Machine-learning estimates, not calculations

ML-HSE06 predicts that a complex of a K_Hf substitution and a H atom at an interstitial site in ferroelectric orthorhombic HfO2 (remark: shallow levels aren't counted) has a E(0/-2) − E_VBM of 1.55 eV.
surrogate HSE06 predicts that the Be_Ga-Mo_Ga pair in β-Ga2O3 in C2/m has a binding energy of the complex formed via Be_Ga(-1) + Mo_Ga(+1) → Be_Ga–Mo_Ga(0) of 0.55 eV.
surrogate HSE06 gives the B_Ga-Be_Ga pair in zinc-blende GaAs a binding energy (positive if they attract) (between neutral defects) of -0.07 eV.
ML-predicted HSE06 gives a chlorine interstitial beside iodine on the germanium site in germanium a binding energy (positive if they attract) (I_Ge(+1) + Cl_i(0) + e⁻ → I_Ge–Cl_i(0)) of 1.24 eV.
ML-estimated HSE06 gives N on the C site beside a Li atom occupying a C site in 3C-SiC in F-43m (remark: shallow levels aren't counted) a thermodynamic charge transition level (+1/0) from the valence band of 0.83 eV.
ML-predicted HSE06 predicts that the Al_Si-O_Si complex in silicon has a E_B (neutral) of 2.31 eV.
surrogate HSE06 predicts that the 1NN complex of Co at an interstitial site with the Mg_Al substitutional defect in θ-Al2O3 in C2/m (remark: shallow levels aren't counted) has a 0/-1 transition level relative to the CBM (downward) of 0.56 eV.
ML-predicted r2SCAN gives vacancy-mediated N_O (V_O partner) carrying total charge -1 in tetragonal ZrO2 a migration energy of 2.38 eV.